Estimates for ideal, clean interfaces

## Co2Si(100) (Pnma)/MgCu2(110) (Fd-3m) interface
surrogate r²SCAN+rVV10 results
ideal work of separation: 3.91 J/m²

## MgB2(0001) (P6/mmm)/SrHg(110) (Pm-3m) interface
surrogate r²SCAN+rVV10 results
ideal work of separation: 2.56 J/m²

## TiSb2(110) (I4/mcm)/MoN(11-20) (P6_3mc) interface
surrogate r²SCAN+rVV10 results
ideal work of separation: 2.87 J/m²

## ThNi2(0001) (P6/mmm)/SrY2O4(001) (Pnma) interface
surrogate r²SCAN+rVV10 results
remark: this method failed a lab check: work of separation
ideal work of separation: 1.41 J/m²

## Cr(110) in contact with Al-terminated γ-LiAlO2-structured LiAlO2(101)
surrogate r²SCAN+rVV10 results
remark: this method failed a lab check: a work of adhesion's change between two substrates
ideal work of separation: 1.91 J/m²

## YP(100) (Fm-3m)/Ta(110) (Im-3m) interface
surrogate r²SCAN+rVV10 results
ideal work of separation: 2.71 J/m²

## R-3 CrCl3(0001) on P-3m1 CaI2(0001)
surrogate r²SCAN+rVV10 results
ideal work of separation: 0.18 J/m²

## AcH2(111) (Fm-3m)/Rb2PtC2(10-10) (P-3m1) interface
surrogate r²SCAN+rVV10 results
remark: this method failed a lab check: work of separation
ideal work of separation: 0.21 J/m²

## Mg(0001) in contact with zircon-structured HfSiO4(100)
surrogate r²SCAN+rVV10 results
remark: this method failed a lab check: a work of adhesion's change between two substrates
ideal work of separation: 0.82 J/m²

## TiSb2(101) (I4/mcm)/ZrS(001) (P4/nmm) interface
surrogate r²SCAN+rVV10 results
ideal work of separation: 0.71 J/m²

## RuAl(110) (Pm-3m)/SrZrO3(010) (Pnma) interface
surrogate r²SCAN+rVV10 results
remark: this method failed a lab check: work of separation
ideal work of separation: 1.65 J/m²

## Cmcm ScSi(010) on Pnma Cr3C2(100)
surrogate r²SCAN+rVV10 results
ideal work of separation: 3.64 J/m²

## InTe(111) (Fm-3m)/V3Ge(111) (Pm-3n) interface
surrogate r²SCAN+rVV10 results
ideal work of separation: 2.58 J/m²

## ZnTe(100) (F-43m)/PtGeSe(010) (Pca2_1) interface
surrogate r²SCAN+rVV10 results
ideal work of separation: 0.7 J/m²

## I4/mcm Hf2Ge(211) on P-62m TaN(10-11)
surrogate r²SCAN+rVV10 results
ideal work of separation: 3.82 J/m²

## VRh3(100) (Pm-3m)/NbAs(001) (I4_1md) interface
surrogate r²SCAN+rVV10 results
ideal work of separation: 4.81 J/m²

## RuB2(100) (Pmmn)/LaMg(111) (Pm-3m) interface
surrogate r²SCAN+rVV10 results
ideal work of separation: 3.13 J/m²

## Ti9Se2(100) (Pbam)/MoB(001) (I4_1/amd) interface
surrogate r²SCAN+rVV10 results
ideal work of separation: 4.54 J/m²

## Os(0001) on Al2O3(100) (β-gallia structure)
surrogate r²SCAN+rVV10 results
remark: this method failed a lab check: a work of adhesion's change between two substrates
ideal work of separation: 0.72 J/m²

## Zr(0001) on Mo2N(100) (anti-anatase structure)
surrogate r²SCAN+rVV10 results
remark: this method has passed no lab check, and failed one on pairs that react
ideal work of separation: 4.49 J/m²

## CuAu(001) (P4/mmm)/BaMoO3(110) (Pm-3m) interface
surrogate r²SCAN+rVV10 results
ideal work of separation: 1.46 J/m²

## TiIr3(110) (Pm-3m)/Ag(110) (Fm-3m) interface
surrogate r²SCAN+rVV10 results
ideal work of separation: 2.87 J/m²

## BAs(110) (F-43m)/B6As(10-11) (R-3m) interface
surrogate r²SCAN+rVV10 results
ideal work of separation: 2.24 J/m²

## ErAs(100) (Fm-3m)/Sr3P4(110) (Fdd2) interface
surrogate r²SCAN+rVV10 results
remark: this method failed a lab check: work of separation
ideal work of separation: 0.86 J/m²